Estimates from a network trained on simulations (not simulated directly).

* monoclinic MnO₅Pb₂ (C2/m): ML-r2SCAN meta-GGA Fröhlich coupling constant α for electrons 2.81
* tetragonal Au₄Mg₃Zr (P4/mmm): ML-r2SCAN meta-GGA absorptive part of the interband relative permittivity at 3 eV 7.40
* monoclinic CaNa₂O₈S₂ (P2₁): ML-r2SCAN meta-GGA lattice contribution to the permittivity ε_latt 4.8
* tetragonal EuZn₄ (I4/mmm): ML-r2SCAN meta-GGA absorptive part of the interband relative permittivity at 1.25 eV 27.4
* hexagonal Be₄Gd₄Hf₆Ti (P-62m): ML-r2SCAN meta-GGA reflectance at 650 nm 55.4 %
* rhombohedral B₂CaS₆Sn (R-3), at a temperature of 300 K: ML-r2SCAN meta-GGA lattice thermal conductivity along [001] 2.00 W/m-K
* tetragonal AgAl₃Ca₂Zn₄ (P-4m2): ML-r2SCAN meta-GGA E-modulus 64 GPa
* Rb3Cs3FeCl8 (R-3m): ML-r2SCAN+U+rVV10 net magnetization 0.108 T
* cubic CoGa₂Rh (Fm-3m): ML-r2SCAN meta-GGA absorptive part of the interband relative permittivity at 1 eV 22.7
* ScNi6As4 (P-6m2): ML-r2SCAN meta-GGA theoretical density 7.92 g/cm^3
* triclinic C₄H₃₂N₂O₂₀P₄Zn (P-1): ML-DFT (PBEsol) net magnetization 0.000 μ_B/atom
* orthorhombic Ir₆Pd₃Sr₂W₃ (Imm2): ML-r2SCAN meta-GGA lowest unscreened intraband plasma energy over electric-field directions 2.13 eV
* Mg3Pd3Sn (Cmmm): ML-r2SCAN meta-GGA predicted band gap with SOC 0.00 eV
* orthorhombic PtSc₄Zn₃ (Pmm2): ML-r2SCAN meta-GGA E-modulus 103 GPa
* trigonal Bi₂InZr₃ (P-3m1): ML-r2SCAN+rVV10 average sound speed v_avg 2.31 km/s
* rhombohedral Mn₃O₈V₂ (R-3m): ML-r2SCAN+U net magnetization 0.001 T
* In₀.₂₅Ga₀.₇₅As₀.₂₅Sb₀.₇₅–AlGaSb (6.25% Al) heterointerface, coherently strained to (001)-oriented InAs: ML-HSE06 + SOC predicted Eg(In₀.₂₅Ga₀.₇₅As₀.₂₅Sb₀.₇₅) 0.326 eV
* tetragonal Br₆CdCuTl₂ (I4/m): ML-r2SCAN+rVV10 c-axis hole effective mass 1.27 m_0
* hexagonal AsBa₃Na₃Sb₂ (P-62m): ML-r2SCAN+rVV10 shifted to the HSE06 gap long-wavelength index of refraction 2.86
* Sc4CuSbPt2Au9 (R-3m): ML-r2SCAN meta-GGA minimum plasma frequency 3.41 eV
* NaCu3S2 (C2/m): ML-r2SCAN meta-GGA Fröhlich coupling constant α for electrons 0.70
* orthorhombic C₂Pa₂Ta (Immm): ML-r2SCAN meta-GGA absorptive part of the interband relative permittivity at 2 eV 18.0
* Ca6ZnPb3 (P21/m): ML-r2SCAN meta-GGA minimum plasma frequency 0.78 eV
* triclinic C₁₆H₁₀N₂OP (P-1): ML-r2SCAN+rVV10 electron density-of-states effective mass 5.2 m_0
* orthorhombic AlK₂LiP₂ (Ibam), at a temperature of 300 K: ML-r2SCAN meta-GGA phonon frequency below which 50% of the heat is carried 64.3 cm⁻¹
* rhombohedral B₁₀Ba₅GeO₃₀Ti₄ (R-3): ML-r2SCAN+rVV10 shifted to the HSE06 gap refractive index at 589 nm 1.91
* tetragonal MgMnSb (P4/nmm): ML-r2SCAN meta-GGA E-modulus 71 GPa
* RbDyCdTe3 (Cmcm): ML-r2SCAN+rVV10 and r2SCAN mean polar LO phonon energy 16.5 meV
* Nb₃Ge(100) on top of SrTiO₃(100): ML-r2SCAN+rVV10 interface dipole Δ -0.32 eV
* monoclinic Cu₂P₇ (C2/m): ML-r2SCAN meta-GGA net magnetization 0.000 μ_B/atom
* TiRhP (P-62m): ML-r2SCAN meta-GGA cohesive energy with SOC 5.63 eV/atom
* Pd(001) on Li2O(111) (antifluorite structure): ML-r2SCAN+rVV10 separation between the metal and substrate slabs 2.19 Å